Machine-learning estimates, not calculations

{"compound": "zinc-blende SiGe", "space_group": "F-43m", "system": "Ga on Ge's site next to interstitial H, an ordered alloy", "method": "estimated HSE06", "association energy (Ga_Ge′ + Hᵢ• -> (Ga_Ge–Hᵢ)×, > 0 is attractive) [eV]": 0.77}
{"compound": "baddeleyite (O₂Zr)", "system": "Cu-As pair (Cuᵢ–As_O)", "method": "ML-predicted HSE06", "association energy (As_O••••• + Cuᵢ•• -> (As_O–Cuᵢ)•••••••, > 0 is attractive) [eV]": -1.27}
{"compound": "A-type La₂O₃", "system": "Sb-Ba pair (Sb_La–Ba_La)", "method": "surrogate HSE06", "association energy (n-type limit, EF = Ec, > 0 is attractive) [eV]": -0.01}
{"compound": "AlN", "system": "Mo-Ca pair (Mo_Al–Ca_Al)", "method": "surrogate HSE06", "association energy (neutral pair from neutral constituents, > 0 is attractive) [eV]": 3.05}
{"compound": "BN", "space_group": "F4̄3m, cubic", "system": "La-As pair (La_B–As_B)", "method": "estimated HSE06", "association energy (As_B× + La_B× -> (As_B–La_B)×, > 0 is attractive) [eV]": 0.37}
{"compound": "2H-MoS2", "space_group": "P63/mmc", "system": "Ge on Mo's site next to interstitial F", "method": "surrogate HSE06", "association energy (Ge_Mo′′ + Fᵢ′ -> (Ge_Mo–Fᵢ)′′′, > 0 is attractive) [eV]": -0.69}
{"compound": "low quartz (O₂Si)", "system": "Sn-Na pair (Sn_Si–Na_Si)", "method": "ML-estimated HSE06", "association energy (p-type limit, EF = Ev, > 0 is attractive) [eV]": 0.62}
{"compound": "Si", "system": "Ni-Cu pair (Niᵢ–Cuᵢ)", "method": "ML-predicted HSE06", "association energy (Cuᵢ• + Niᵢ× -> (Cuᵢ–Niᵢ)•, > 0 is attractive) [eV]": 0.12}
{"compound": "zinc-blende InP", "space_group": "F-43m", "system": "Lu on In's site next to interstitial In", "method": "ML-predicted HSE06", "association energy (n-type limit, EF = Ec, > 0 is attractive) [eV]": 0.24}
{"compound": "rhombohedral AlLaO₃", "system": "W-C pair (W_Al–C_Al)", "method": "ML-estimated HSE06", "association energy (C_Al′′ + W_Al′ -> (C_Al–W_Al)′′′, > 0 is attractive) [eV]": 0.77}
{"compound": "cubic O₃Y₂", "system": "Ni-Fe pair (Niᵢ–Feᵢ)", "method": "surrogate HSE06", "association energy (Feᵢ• + Niᵢ• -> (Feᵢ–Niᵢ)••, > 0 is attractive) [eV]": -0.06}
{"compound": "beta-Ga2O3", "space_group": "C2/m", "system": "P on O's site next to Sn on Ga's site", "method": "ML-estimated HSE06", "association energy (P_O• + Sn_Ga• -> (P_O–Sn_Ga)••, > 0 is attractive) [eV]": -0.36}
{"compound": "monoclinic HfO₂", "space_group": "P2₁/c, monoclinic", "system": "P-Mg pair (P_O–Mg_Hf)", "method": "ML-HSE06", "association energy (neutral pair from neutral constituents, > 0 is attractive) [eV]": 4.32}
{"compound": "Ge", "system": "Co-Cl pair (Coᵢ–Cl_Ge)", "method": "ML-predicted HSE06", "association energy (neutral pair from neutral constituents, > 0 is attractive) [eV]": 1.26}
{"compound": "tetragonal O₃SrTi", "system": "Zr-Ge pair (Zr_Ti–Ge_Ti)", "method": "surrogate HSE06", "association energy (Ge_Ti× + Zr_Ti× -> (Ge_Ti–Zr_Ti)×, > 0 is attractive) [eV]": -0.14}
{"compound": "α-OSn", "system": "Mg-Ga pair (Mg_Sn–Ga_Sn)", "method": "ML-HSE06", "association energy (Ga_Sn′ + Mg_Sn× -> (Ga_Sn–Mg_Sn)′, > 0 is attractive) [eV]": 0.19}
{"compound": "cuprite (Cu₂O)", "system": "O-F pair (Oᵢ–F_O)", "method": "estimated HSE06", "association energy (F_O′ + Oᵢ× -> (F_O–Oᵢ)′, > 0 is attractive) [eV]": 1.39}
{"compound": "C", "space_group": "Fd-3m", "system": "S on C's site next to interstitial Li", "method": "ML-predicted HSE06", "association energy (S_C•• + Liᵢ• -> (S_C–Liᵢ)•••, > 0 is attractive) [eV]": -2.17}
{"compound": "α-Al₂O₃", "system": "Ni-N pair (Niᵢ–N_O)", "method": "estimated HSE06", "association energy (p-type limit, EF = Ev, > 0 is attractive) [eV]": -2.62}
{"compound": "GaInO₄Zn", "space_group": "P2/m, monoclinic", "system": "indium divacancy (V_In–V_In), compositionally ordered alloy", "method": "estimated HSE06", "association energy (V_In× + V_In× -> (V_In–V_In)×, > 0 is attractive) [eV]": 1.3}
{"compound": "beta-Si3N4", "space_group": "P63/m", "system": "Mg on Si's site next to interstitial Na", "method": "estimated HSE06", "association energy (Mg_Si× + Naᵢ• -> (Mg_Si–Naᵢ)•, > 0 is attractive) [eV]": 0.56}
{"compound": "4H-SiC", "space_group": "P63mc", "system": "O on C's site next to interstitial Co", "method": "surrogate HSE06", "association energy (p-type limit, EF = Ev, > 0 is attractive) [eV]": -1.69}
{"compound": "MgO", "system": "Ti-I pair (Ti_Mg–I_O)", "method": "surrogate HSE06", "association energy (I_O• + Ti_Mg• -> (I_O–Ti_Mg)••, > 0 is attractive) [eV]": -0.04}
{"compound": "zinc-blende ZnS", "space_group": "F-43m", "system": "La on Zn's site next to a vacancy of S", "method": "ML-predicted HSE06", "association energy (p-type limit, EF = Ev, > 0 is attractive) [eV]": -0.34}